These calculated values have been blurred a little, so none is exact

Substitutional Se on the P site next to a single C atom replacing P in zinc-blende InP (space group F-43m) was studied in approximate HSE06, where its charge-neutral pair binding energy equals 1.7 eV.
Ge on the C site next to a H atom at an interstitial site in C (space group Fd-3m) was studied in approximate HSE06, where its stabilization energy of the pair in Ge_C(0) + H_i(-1) → Ge_C–H_i(-1) equals -0.43 eV.
The first-neighbour pair formed by the V_O defect and the C-on-O substitution in Hf0.5Zr0.5O2 in hafnia's polar orthorhombic form, with Hf and Zr in alternate (001) planes was studied in approximate HSE06 (remark: the host may rearrange around C_O–v_O(+8); C_O–v_O(+8) may not be converged; the host may rearrange around C_O–v_O(+6); C_O–v_O(+6) may not be converged), where its +8/+6 ionization level above the VBM equals 2.36 eV.
Within approximate HSE06, a vacant zinc site in wurtzite ZnO (space group P63mc) is found to have a transition level for 0/-1 relative to the VBM of 1.1 eV.
The Ga_Mg-Sc_Mg pair in rock-salt MgO was studied in approximate HSE06, where its energy of the 0/-1 transition above the valence band top equals 6.41 eV.
Within approximate HSE06, the Ge_Si-V_Si complex in 4H-SiC (remark: Ge_Si–v_Si(+1) can rearrange into a lower defect; Ge_Si–v_Si(0) can rearrange into a lower defect; Ge_Si–v_Si can rearrange into a lower defect; at or just beyond a band edge in HSE06) is found to have a thermodynamic charge transition level (+1/0) from the valence band of -0.14 eV.
Within approximate HSE06, the Ca_Hf-W_Hf pair in monoclinic HfO2 (remark: the host may rearrange around Ca_Hf–W_Hf(+2)) is found to have a ε(+2/0) − E_V of 0.75 eV.
The F_O-V_O complex in Si2N2O (space group Cmc21) was studied in approximate HSE06, where its binding energy at E_F = the valence band's top equals -1.13 eV.
A single Ca atom replacing Ga paired with Cd at a site normally held by Ga at nearest-neighbour distance in wurtzite GaN was studied in approximate HSE06, where its binding energy in the neutral charge state equals 0.19 eV.
Within approximate HSE06, the Zr_Ga substitutional defect with the Be-on-Ga substitution as its nearest neighbour in monoclinic Ga2O3 is found to have a +1/0 charge-state transition energy above the VBM of 0.66 eV.
Y on Al's site next to a vacancy of N in wurtzite AlN (space group P63mc) was studied in approximate HSE06, where its E(+1/0) − E_VBM equals 3.69 eV.
Within approximate HSE06, Mg replacing a Sc atom beside substitutional Mg on the Sc sublattice in cubic Sc2O3 is found to have a binding energy (positive if they attract) (Mg_Sc(-1) + Mg_Sc(-1) → Mg_Sc–Mg_Sc(-2)) of -0.13 eV.
O occupying one S site and Re at a site normally held by W side by side in 2H-WS2 (space group P63/mmc) was studied in approximate HSE06 (remark: the donor level of Re_W is probably too deep), where its binding energy associated with O_S(0) + Re_W(+1) → O_S–Re_W(+1) equals 0.07 eV.
The nearest-neighbour configuration of Ga substituting for Al and Si at a site normally held by Al in θ-Al2O3 (space group C2/m) was studied in approximate HSE06, where its fixed-charge binding energy (q = +1) equals 0.04 eV.
The As_Te-V_Te pair in zinc-blende CdTe (space group F-43m) was studied in approximate HSE06 (remark: the host may rearrange around As_Te–v_Te(-1)), where its transition level above valence band (+1/-1) equals 0.61 eV.
Within approximate HSE06, a nearest-neighbor pair of S replacing a Si atom and Au in place of one Si atom in diamond cubic Si (space group Fd-3m) is found to have a defect-pair binding energy for Au_Si(0) + S_Si(+1) → Au_Si–S_Si(+1) of 1.72 eV.
The 1NN complex of a single Sr atom replacing Zr with Ge occupying one Zr site in monoclinic ZrO2 was studied in approximate HSE06, where its defect-pair binding energy for Ge_Zr(-2) + Sr_Zr(-2) → Ge_Zr–Sr_Zr(-4) equals -0.41 eV.
Within approximate HSE06, the Mg_Ti substitutional defect and one Mg atom in place of a host Ti atom side by side in tetragonal SrTiO3 (space group I4/mcm) (remark: sensitive to the host's soft mode; the perfect host can distort, which the reference lacks; the host may rearrange around Mg_Ti–Mg_Ti(0); the host may rearrange around Mg_Ti–Mg_Ti(-2)) is found to have a transition level above valence band (0/-2) of 0.4 eV.
Within approximate r2SCAN, Ag(Mo) diffusing via V(Mo) in bcc Mo is found to have a migration energy (in all three dimensions) of 1.78 eV.
A vacancy on the S sublattice directly beside Na occupying one Zn site in zinc-blende ZnS was studied in approximate HSE06, where its binding energy (positive if they attract) (Fermi level at the valence band's top) equals 1.8 eV.
A Cu atom occupying a Ga site next to substitutional Ga on the As sublattice in zinc-blende GaAs was studied in approximate HSE06 (remark: Cu_Ga–Ga_As can rearrange into a lower defect), where its E_B (neutral) equals 1.76 eV.
Within approximate HSE06, the F_i-F_i pair in fluorite CaF2 (remark: the host may rearrange around F_i(+1)) is found to have an energy gain upon F_i(0) + F_i(+1) → F_i–F_i(+1) of 0.62 eV.
Within approximate HSE06, the nearest-neighbour configuration of Si substituting for In and Ti on the In sublattice in bixbyite In2O3 is found to have a complex binding energy with E_F at the conduction band's bottom of 0.18 eV.
Vacancy-assisted Ti on Zn sites (with V_Zn) carrying total charge 0 in ZnTe (space group F-43m) (zinc-blende) was studied in approximate r2SCAN, where its migration barrier (in all three dimensions) equals 1.46 eV.
A vacancy on the Si site beside Ti in place of one Hf atom in HfSiO4 (space group I41/amd) was studied in approximate HSE06 (remark: the host may rearrange around Ti_Hf–v_Si(-5); Ti_Hf–v_Si(-5) may not be converged; Ti_Hf–v_Si can rearrange into a lower defect; v_Si(-4) may not be converged; v_Si can rearrange into a lower defect), where its binding energy (positive if they attract) (Ti_Hf(-1) + v_Si(-4) → Ti_Hf–v_Si(-5)) equals -0.51 eV.
Within approximate r2SCAN, Al atom at an interstitial site with charge +3 in rhombohedral LiTaO3 is found to have an energy barrier for diffusion (excluding formation) (within the (0 0 1) plane) of 2.54 eV.
Within approximate HSE06, He in interstitial configuration carrying total charge 0 in Si3N4 (space group P63/m) (β-phase) is found to have a migration energy (along [0 0 1]) of 0.05 eV.
N on O's site in cuprite Cu2O was studied in approximate HSE06, where its position of the +1/0 level above the VBM equals -0.12 eV.
Within approximate r2SCAN, Ni substituting Ti and migrating via a Ti vacancy in TiSi2 (C54) is found to have a migration barrier (along [1 1 0]) of 3.31 eV.
A complex of Ta substituting for Sn and a single Zn atom replacing Sn at nearest-neighbour separation in rutile SnO2 was studied in approximate HSE06, where its binding energy of the 0 complex equals 1.18 eV.